Machine-learning estimates for materials that may not exist (not simulated directly):

Crystal	Method	Remark	Electron Schottky barrier [eV]
PtTe2/monolayer SnSe2 junction	ML-r2SCAN+rVV10 with HSE06 band edges	this method failed a lab check	0.15
monolayer α-In2Se3 (tetrahedral In down) on RhTe2	ML-r2SCAN+rVV10 with HSE06 band edges	this method failed a lab check	0.99
graphite/monolayer SnSe junction	ML-r2SCAN+rVV10 with HSE06 band edges	this method failed a lab check	1.34
monolayer HfS2 on Zn(10-10)	ML-r2SCAN+rVV10 with HSE06 band edges	this method failed a lab check	0.29
Ti2CCl2/monolayer GaS junction	ML-r2SCAN+rVV10 with HSE06 band edges	this method failed a lab check	1.10
TiN(100)/monolayer PtSe2 junction	ML-r2SCAN+rVV10 with HSE06 band edges	this method failed a lab check	0.49
monolayer ZrSe3 on Rh(111)	ML-r2SCAN+rVV10 with HSE06 band edges	this method failed a lab check	0.26
V(110)/monolayer α-In2Se3 (tetrahedral In down) junction	ML-r2SCAN+rVV10 with HSE06 band edges	this method failed a lab check	0.55
monolayer SnS2 on AuAl2(111)	ML-r2SCAN+rVV10 with HSE06 band edges	this method failed a lab check	0.35
monolayer ZrSe2 on Bi(01-12)	ML-r2SCAN+rVV10 with HSE06 band edges	this method failed a lab check	0.24
ZrTe2/monolayer GeS junction	ML-r2SCAN+rVV10 with HSE06 band edges	this method failed a lab check	1.81
Fe(110)/monolayer Sb2Te3 junction	ML-r2SCAN+rVV10 with HSE06 band edges	this method failed a lab check	-0.25
monolayer BiOCl on Rh(110)	ML-r2SCAN+rVV10 with HSE06 band edges	this method failed a lab check	-0.22
Ni(111)/monolayer PtTe2 junction	ML-r2SCAN+rVV10 with HSE06 band edges	this method failed a lab check	1.00
monolayer WSSe (S side down) on Ti3C2Cl2	ML-r2SCAN+rVV10 with HSE06 band edges	this method failed a lab check	0.62
Al(111)/monolayer HfS2 junction	ML-r2SCAN+rVV10 with HSE06 band edges	this method failed a lab check	0.28
Cu(111)/monolayer α-In2Se3 (octahedral In down) junction	ML-r2SCAN+rVV10 with HSE06 band edges	this method failed a lab check	-0.49
NiSi2(111)/monolayer α-In2Se3 (octahedral In down) junction	ML-r2SCAN+rVV10 with HSE06 band edges	this method failed a lab check	-0.44
NiTe2/monolayer MoSe2 junction	ML-r2SCAN+rVV10 with HSE06 band edges	this method failed a lab check	0.80
Pd(111)/monolayer GaTe junction	ML-r2SCAN+rVV10 with HSE06 band edges	this method failed a lab check	0.97
Ir(110)/monolayer MoSi2N4 junction	ML-r2SCAN+rVV10 with HSE06 band edges	this method failed a lab check	0.28
V(110)/monolayer MoS2 junction	ML-r2SCAN+rVV10 with HSE06 band edges	this method failed a lab check	0.90
monolayer MoSSe (Se side down) on TiSe2	ML-r2SCAN+rVV10 with HSE06 band edges	this method failed a lab check	1.67